Estimated by a model fitted to DFT

F-43m InSb(100) on F-43m GaP(110)
functional: ML-predicted r2SCAN+rVV10
work per unit area to separate the interface into two free surfaces: 0.7 J/m2

P-3m1 MgO2H2(0001) on R-3 MgPSe3(0001)
functional: ML-predicted r2SCAN+rVV10
work per unit area to separate the interface into two free surfaces: 0.21 J/m2

film of PdCoO$_{2}$(01$\bar{1}$5) on MgAg(110)
functional: ML-predicted r2SCAN+rVV10
work per unit area to separate the interface into two free surfaces: 2.55 J/m2

film of TaB(010) on In$_{2}$Si$_{2}$O$_{7}$(010)
functional: ML-predicted r2SCAN+rVV10
remark: this method failed a lab check: work of separation
work per unit area to separate the interface into two free surfaces: 3.36 J/m2

film of InGaSb$_{2}$(100) [zincblende (110)] on GdGaO$_{3}$(001)
functional: ML-predicted r2SCAN+rVV10
work per unit area to separate the interface into two free surfaces: 0.7 J/m2

CuPd(110) on top of rutile-type RuO$_{2}$(110)
functional: ML-predicted r2SCAN+rVV10
remark: this method has passed no lab check, and failed one on pairs that react
reversible work per unit area to separate the interface into two free surfaces: 1.79 J/m2

film of hexagonal Co(0001) on AgTcO$_{4}$(112)
functional: ML-predicted r2SCAN+rVV10
remark: this method failed a lab check: work of separation
work per unit area to separate the interface into two free surfaces: 1.67 J/m2

P4/mmm TlAlF4(001) on P63mc GaN(10-10)
functional: ML-predicted r2SCAN+rVV10
work per unit area to separate the interface into two free surfaces: 0.46 J/m2

I-4 Zr3Te(100) on Fm-3m Ag(100)
functional: ML-predicted r2SCAN+rVV10
work per unit area to separate the interface into two free surfaces: 2.03 J/m2

C2/m As2Te3(001) on R-3m Ba2PCl(01-12)
functional: ML-predicted r2SCAN+rVV10
work per unit area to separate the interface into two free surfaces: 0.58 J/m2

I4/mcm CuAl2(211) on Im-3m Na(110)
functional: ML-predicted r2SCAN+rVV10
work per unit area to separate the interface into two free surfaces: 1.17 J/m2

film of AuSn(10$\bar{1}$1) on CaMg$_{2}$Sb$_{2}$(0001)
functional: ML-predicted r2SCAN+rVV10
remark: this method failed a lab check: work of separation
work per unit area to separate the interface into two free surfaces: 1.23 J/m2